Output of a DFT surrogate (not simulated directly)

With ML-HSE06 with spin–orbit coupling, we obtain for the CdS/In$_{0.4375}$Al$_{0.5625}$As$_{0.9375}$Sb$_{0.0625}$ interface, strained to GaSb (001) (remark: this method failed a lab check) an electron barrier from the first layer into the second of 0.35 eV.
With ML-DFT-r2SCAN, we obtain for Mg2ZrC2 (R3m) (remark: without LO-TO splitting) a highest zone-center phonon of 616 cm-1.
With ML-r2SCAN+rVV10 with HSE06 band edges, we obtain for BaSiO$_3$(001) with a Nb$_5$N$_6$(0001) overlayer (remark: this method failed a lab check) an electron barrier of 0.96 eV.
Calculations on Ho3WO7 (C2221) with ML-DFT-HSE06 yield an electronic permittivity of 4.32.
With ML-r2SCAN on a learned potential's paths, we obtain for Ba diffusion via vacancies in trigonal BaV$_6$Ni$_{10}$Mo$_3$Rh$_3$ (P-3m1, #164) (path: the easiest) a migration barrier of 1.21 eV.
Calculations on glassy Ge$_{19}$As$_{18}$Se$_{63}$ with ML-r2SCAN+D3 (remark: a learned potential made the glass) yield a formation energy of -0.11 eV/atom.
Calculations on Ti2Pd3 on Si(111), with segregated Sb with ML-r2SCAN with HSE06 band edges (remark: this method failed a lab check) yield an electron barrier of 0.40 eV.
Calculations on monoclinic Sc$_2$Al$_2$CrCNO$_4$ (C2/m, #12) with ML-DFT-r2SCAN yield a formation energy of -2.56 eV/atom.
With ML-r2SCAN+U, we obtain for trigonal LuNi$_2$Si$_3$O$_9$ (P-3m1, #164) a formation energy of -2.67 eV/atom.
With ML-DFT-r2SCAN, we obtain for cubic ZnBe$_3$Te$_4$ (P-43m, #215) a mean linear thermal expansion at 300 K of 8.6 ppm/K.
With ML-r2SCAN+U, we obtain for triclinic KSn$_2$MoF$_8$ (P-1, #2) a hole mass of 4.0 m_e.
Calculations on the Au(100)/1L-MoSSe (S side down) junction with ML-r2SCAN+rVV10 with HSE06 band edges (remark: this method failed a lab check) yield an electron barrier of 0.51 eV.
With ML-r2SCAN with HSE06 band edges, we obtain for Mg at the Al position in rhombohedral ZnAl$_{10}$O$_{16}$ (R3m, #160) (in the growth that favours it most) (remark: further charges may be stable) a formation energy with Fermi level in mid gap of -0.47 eV.
With ML-DFT-r2SCAN, we obtain for a crystalline Zn$_3$HfN$_4$ electrode on a-Al$_2$O$_3$ (remark: a learned potential made the glass; this method failed a lab check) an effective work function of 4.07 eV.
Calculations on a neutral missing Co atom in tetragonal BaCo$_2$As$_2$ (I4/mmm, #139) (Co-rich) with ML-DFT-r2SCAN yield a formation energy of 0.42 eV.
Calculations on a-Hf$_{0.7}$Al$_{0.3}$O$_{1.13}$N$_{0.48}$ deposited on GaN with ML-r2SCAN with hybrid band edges (remark: a learned potential made the glass; this method failed a lab check) yield an electron barrier of 1.31 eV.